Estimates from a network trained on simulations for materials that may not exist (not first-principles results).

- orthorhombic Zn4Tb2Cu6O13 (Pmmm): ML-r²SCAN elastic shear modulus 43.2 GPa
- CrV2MoO6 (R3): ML-r2SCAN+U elastic shear modulus 87 GPa
- Ga3SiMo6C4 (F222): ML-r²SCAN elastic shear modulus 114 GPa
- hexagonal Ba2CuAuSb2 (P-6m2): ML-r2SCAN+rVV10 elastic shear modulus 32.3 GPa